Properties predicted by machine learning for real and hypothetical materials (not simulated directly)

Compound & Space group & Method & Result \\
\hline
LaNaAsF & P4/nmm & ML-r2SCAN & hole effective mass along [001] 3.4 m₀ \\
OCu$_4$Pd$_5$ & P4/mmm & ML-r2SCAN & Poisson ratio 0.388 \\